Machine-learning estimates, not calculations

[ML-r2SCAN+rVV10] Fm-3m Au(100) on Pm-3m ThRh3(110): work of separation (WoS) = 3.33 J/m2
[ML-r2SCAN+rVV10] Fm-3m Li2Se(110) on Pnma LaScO3(001): work of separation (WoS) = 1.32 J/m2
[ML-r2SCAN+rVV10] hexagonal WC(10-10) on top of cubic ScNiSb(110) (remark: this method failed a lab check: work of separation): work of separation (WoS) = 3.09 J/m2
[ML-r2SCAN+rVV10] C2/m TaSb2(001) on I4/mcm Zr2Ni(110): work of separation (WoS) = 3.32 J/m2
[ML-r2SCAN+rVV10] cubic Cu3Au(110) on top of hexagonal Nb3Te4(10-10): work of separation (WoS) = 1.76 J/m2
[ML-r2SCAN+rVV10] tetragonal Ti3Ge(101) on top of monoclinic Ta6S(001): work of separation (WoS) = 4.68 J/m2
[ML-r2SCAN+rVV10] P63/mmc InGaO3(10-12) on P213 RuSi(100): work of separation (WoS) = 1.93 J/m2
[ML-r2SCAN+rVV10] P4/nmm ZrSiS(001) on P-3m1 PtTe2(0001): work of separation (WoS) = 0.42 J/m2
[ML-r2SCAN+rVV10] trigonal Ti6O(10-10) on top of tetragonal CaCrO4(110) (remark: this method failed a lab check: work of separation): work of separation (WoS) = 3.26 J/m2
[ML-r2SCAN+rVV10] orthorhombic TiGe2(111) on top of monoclinic ZrTe3(001): work of separation (WoS) = 0.62 J/m2
[ML-r2SCAN+rVV10] P-3m1 PtTe2(0001) on P42/mnm IrO2(101): work of separation (WoS) = 0.86 J/m2
[ML-r2SCAN+rVV10] P4/mmm FePt(101) on P63/mcm Zr5Ge3(0001): work of separation (WoS) = 3.28 J/m2
[ML-r2SCAN+rVV10] R-3m B13C2(0001) on Pnnm FeP2(010) (remark: this method failed a lab check: work of separation): work of separation (WoS) = 4.24 J/m2
[ML-r2SCAN+rVV10] cubic Cs(110) on top of tetragonal HfSiS(001): work of separation (WoS) = 0.59 J/m2
[ML-r2SCAN+rVV10] cubic AgBr(110) on top of hexagonal ZnS(10-10) [4H polytype]: work of separation (WoS) = 0.64 J/m2
[ML-r2SCAN+rVV10] cubic BaS(100) on top of cubic NaF(100): work of separation (WoS) = 0.39 J/m2
[ML-r2SCAN+rVV10] Os(0001)/antifluorite-type Na2O(110) interface (remark: this method failed a lab check: a work of adhesion's change between two substrates): interfacial cleavage energy = 1.19 J/m2
[ML-r2SCAN+rVV10] cubic NbRh3(110) on top of cubic LiBr(110) (remark: this method failed a lab check: work of separation): work of separation (WoS) = 1.09 J/m2
[ML-r2SCAN+rVV10] P63/mmc Lu(10-10) on P42/n Zr3Si(100): work of separation (WoS) = 3.08 J/m2
[ML-r2SCAN+rVV10] P42/mnm MoO2(101) on R-3 MgTiO3(01-12) (remark: this method failed a lab check: work of separation): work of separation (WoS) = 3.07 J/m2
[ML-r2SCAN+rVV10] rhombohedral Zr3O(11-23) on top of cubic DyH2(111): work of separation (WoS) = 2.02 J/m2
[ML-r2SCAN+rVV10] R-3m PtCoO2(0001) on Pa-3 CuS2(110): work of separation (WoS) = 3.52 J/m2
[ML-r2SCAN+rVV10] Pm-3m HfRu(110) on I41/amd WB(001): work of separation (WoS) = 5.01 J/m2
[ML-r2SCAN+rVV10] cubic TbZn(110) on top of cubic Ag3PO4(110) (remark: this method failed a lab check: work of separation): work of separation (WoS) = 3.11 J/m2
[ML-r2SCAN+rVV10] cubic Rh(100) on top of cubic Li2Te(110) (remark: this method failed a lab check: work of separation): work of separation (WoS) = 1.76 J/m2
[ML-r2SCAN+rVV10] Fm-3m TaC(100) on P6/mmm LaCu2(0001): work of separation (WoS) = 2.26 J/m2
[ML-r2SCAN+rVV10] orthorhombic CuSe2(010) on top of monoclinic HfSe3(10-1) (remark: this method failed a lab check: work of separation): work of separation (WoS) = 0.44 J/m2
[ML-r2SCAN+rVV10] cubic HgF2(110) on top of tetragonal Rb2HgO2(001): work of separation (WoS) = 0.53 J/m2
[ML-r2SCAN+rVV10] Pa-3 PdSb2(111) on R-3m Ba2PCl(01-12) (remark: this method failed a lab check: work of separation): work of separation (WoS) = 1.17 J/m2
[ML-r2SCAN+rVV10] Pm-3m TbHg(100) on Pmc21 ScAlN2(010) [wurtzite (10-10)] (remark: this method failed a lab check: work of separation): work of separation (WoS) = 2.32 J/m2
[ML-r2SCAN+rVV10] P63/mmc Zr(0001) on R3c ZnSnO3(11-20) (remark: this method failed a lab check: work of separation): work of separation (WoS) = 4.84 J/m2
[ML-r2SCAN+rVV10] rhombohedral RbLaSe2(0001) on top of cubic SrCl2(111): work of separation (WoS) = 0.16 J/m2